Formula  Space group  Method  Imaginary part of the interband dielectric function at 5 eV
Mg2IrCu3  P-6m2  ML-r²SCAN  5.53
orthorhombic Ag₃Sb₂  Ibam  ML-r²SCAN  5.25
orthorhombic CaInP  Pnma  ML-r2SCAN+rVV10  7.97
RhAuGa  Pnma  ML-r²SCAN  7.85
MnCo4Ru  F-43m  ML-r²SCAN  7.00
tetragonal AlIrPt₂  P4/nmm  ML-r²SCAN  6.85
LiZr5Fe2Hg3Pt  R3m  ML-r²SCAN  8.8
monoclinic As₂BiLa₄Te  P2/m  ML-r2SCAN+rVV10  9.3
orthorhombic Ga₆HfMn₆  Immm  ML-r²SCAN  10.6
tetragonal AgBaGa₃  I4mm  ML-r²SCAN  4.92
tetragonal NbPt₇  I4/mmm  ML-r²SCAN  6.48
Ti3In3CuAs2  P-62m  ML-r²SCAN  10.7
Ta2Pd  Fmmm  ML-r²SCAN  12.7
monoclinic Au₃PtV₃ZnZr₈  P2₁/m  ML-r²SCAN  8.7
BaCaAg2Zn2  I4/m  ML-r²SCAN  3.35
Ca3La3In6Co2Pd2  P-3m1  ML-r²SCAN  5.80
monoclinic Nb₂Si₆Sr  Pm  ML-r²SCAN  13.8
tetragonal Ga₂Pd  I4/mmm  ML-r²SCAN  7.20
orthorhombic As₇Be₇Rb₄  Cmcm  ML-r2SCAN+rVV10  8.07
orthorhombic C₉Ca₁₂Ga₂Li₃Sb₃  Cmcm  ML-r²SCAN  5.23
Ba2La2In3Bi3Sb4  C2/m  ML-r2SCAN+rVV10  7.11
tetragonal Pd₄Si₂Sr  I4/mmm  ML-r²SCAN  5.64
V3Mo3Sn2  R32  ML-r²SCAN  9.5
tetragonal Ge₈IrY₂  P4/mmm  ML-r²SCAN  9.1
Pr2Rh2Cu  Pbcn  ML-r²SCAN  7.22
rhombohedral Mg₄ScSe₅  R-3m  ML-r²SCAN  7.65
Zr2IrHf  P21/m  ML-r²SCAN  11.3
orthorhombic Au₂SrZn₁₀  Fmmm  ML-r²SCAN  3.82
rhombohedral MgNb₂V₉  R-3m  ML-r²SCAN  10.0
CaYMn4Ge4  P4/mmm  ML-r²SCAN  8.9
monoclinic AuBa₂N₂  C2/c  ML-r²SCAN  4.26
tetragonal AlAu₂La₂  P4/mbm  ML-r²SCAN  6.85